# Surrogate-model predictions for real and hypothetical materials (not simulated directly)

[ML-r2SCAN+rVV10] cubic BN(110) on a tetragonal ZrO2(001) substrate (remark: this method failed a lab check): ideal work of separation (W_sep) = 2.0 J/m²
[ML-r2SCAN+rVV10] monoclinic MgWO4(110) on a tetragonal AgAlS2(110) substrate (remark: this method failed a lab check): ideal work of separation (W_sep) = 0.8 J/m²
[ML-r2SCAN] HoAuAl (space group #62) (remark: 4f levels left out): predicted band-gap energy = 0.0 eV
[ML-r2SCAN] Ni43Nb42P15 glass (remark: a learned potential made the glass): energy of formation = -0.4 eV per atom
[ML-r2SCANh] Na4TeO5 (space group #87): electronic contribution to the dielectric constant = 2.8
[ML-r2SCAN] BaYGe2 (space group #11): plasma energy ħω_p = 2.5 eV
[ML-r2SCAN+U] Cs2Mo3O(VO4)(V2O7)2 (space group P21/m): effective mass of a hole (m*_h) = 9 m0
[ML-r2SCAN, quasi-harmonic to first order] Cu8O (space group #139): r²SCAN orientation-averaged coefficient of linear thermal expansion at 300 K = 15 10⁻⁶/K
[ML-r2SCAN+rVV10] ZrO2-TiO2-SrO glass (molar ratio 38:36:26) (remark: a learned potential made the glass): energy of formation = -3.5 eV per atom
[ML-r2SCAN] K6Os3Nb3O12(BO3)4 (space group #12): static dielectric constant = 29
[an ML model of a dielectric-dependent hybrid + SOC] β-Ga1.5Al0.5O3/β-In0.25Al0.75GaO3 heterojunction grown on β-Al0.75In0.5Ga0.75O3(−201) (remark: this method failed a lab check): electron barrier from the first layer into the second layer = 0.2 eV
[ML-r2SCAN] lanthanum nickel borocarbide (space group #139), (101) slab: surface energy σ = 1.7 J/m²